# Approximate values from a learned model (not calculations)

Compound  Space group  Theory  Remark  Result
junction between In0.375Al0.5625Ga0.0625As and Cd0.9375Mg0.0625S0.9375Te0.0625, pseudomorphic on InP(001)  -  ML-HSE06 + SOC  this method failed a lab check  valence band discontinuity ΔEv (positive if higher in In0.375Al0.5625Ga0.0625As) 0.90 eV
WAl2O6(001) surface  P2_12_12  ML-r2SCAN+U+rVV10  -  ionization energy 8.03 eV